Machine-learning estimates, not calculations

wurtzite gallium(III) nitride, molybdenum–lithium complex (MoGa–LiGa) / estimated HSE06 (remark: shallow levels aren't counted) / E(2+/1+) - E$_{VBM}$: 0.26 eV